# Values estimated by a neural network for real and hypothetical materials (not calculations)

Within ML-r2SCAN+U+rVV10, V3SBr4F3 (space group Cm) is found to have a CB1–CB2 separation within the CBM spin channel of 0.09 eV.

Within ML-r2SCAN+U, MnO₇P₂Ta (space group C2) is found to have a CB1–CB2 separation within the CBM spin channel of 0.18 eV.

Within ML-r2SCAN+U, Co₃MgMn₂Nb₁₂O₃₆ (space group C2/c) is found to have a CB1–CB2 separation within the CBM spin channel of 0.01 eV.

BiCrF₁₀K₂Tl (space group P-1) was studied in ML-r2SCAN, where its CB1–CB2 separation within the CBM spin channel equals 0.45 eV.